ML-r²SCAN gives the (010) surface of orthorhombic CaLiO4V [Pnma] (from the bulk band edges) an ionization energy of 6.99 eV. ML-HSE06 gives the (211) surface of orthorhombic AgO8Ta3 [Ibam] (from the bulk band edges) an ionization energy of 8.01 eV. ML-r2SCAN+rVV10 gives the (210) surface of monoclinic As2Ba6PSb [P21/c] (from the bulk band edges) an ionization energy of 2.94 eV. ML-r²SCAN predicts that the (010) surface of monoclinic O5SSn [C2/c] (from the bulk band edges) has an ionization energy of 9.36 eV. ML-HSE06 gives the (100) surface of Ba2NiAlN3 [Pca21] (from the bulk band edges) an ionization energy of 2.54 eV. ML-r²SCAN gives the (310) surface of monoclinic As2O8SnSr [C2/m] (from the bulk band edges) an ionization energy of 8.17 eV. ML-r²SCAN predicts that the (100) surface of cubic BrLi [Fm-3m] (from the bulk band edges) has an ionization energy of 6.93 eV. ML-HSE06 predicts that the (11-20) surface of hexagonal CuSb3Se7Si [P63] (from the bulk band edges) has an ionization energy of 5.52 eV. ML-HSE06 predicts that the (10-2) surface of monoclinic FeGaLa3S7 [P21] (from the bulk band edges) has an ionization energy of 5.50 eV. ML-r²SCAN predicts that the (100) surface of orthorhombic Lu2O4Sr [Pnma] (from the bulk band edges) has an ionization energy of 3.62 eV. ML-r²SCAN gives the (110) surface of tetragonal N2SnZn [I-42d] (from the bulk band edges) an ionization energy of 5.67 eV. ML-HSE06 gives the (21-31) surface of rhombohedral BiNaSe2 [R-3m] (from the bulk band edges) an ionization energy of 5.12 eV.